Machine-learning estimates, not calculations

crystal & space group & case & theory & remark & result \\
\hline
4H-silicon carbide & - & complex formed by tellurium replacing carbon and vanadium replacing silicon & surrogate HSE06 & shallow levels aren't counted & charge-state transition level (+/2+) referenced to the VBM 1.01 eV \\
cuprite cuprous oxide & - & (Na_Cu + Ti_Cu) complex & surrogate HSE06 & shallow levels aren't counted & charge-state transition level (0/+) referenced to the VBM 1.85 eV \\
β-gallium oxide & - & (In_Ga + Nᵢ) complex & ML-predicted HSE06 & shallow levels aren't counted & charge-state transition level (0/+) referenced to the VBM 2.31 eV \\
zinc-blende aluminum arsenide & F4̄3m, No. 216 & (V_Al + Hᵢ) complex & ML-predicted HSE06 & shallow levels aren't counted & charge-state transition level (-/0) referenced to the VBM 0.76 eV \\